Predictions of a model fitted to DFT for known or invented materials (not calculations).

## Sn2SbZn (I41/amd)
ML-r2SCAN+rVV10 results
volume-specific absorption cross-section σ_abs/V of a small sphere in H₂O (400–700 nm): 10 μm²/μm³